FPa(0001) [R-3m, No. 166] / ML-RPBE / RPBE adsorption energy of H -0.27 eV
Ag2GeS2Se(100) [Cmc21, No. 36] / ML-r²SCAN / r²SCAN adsorption energy of F 1.14 eV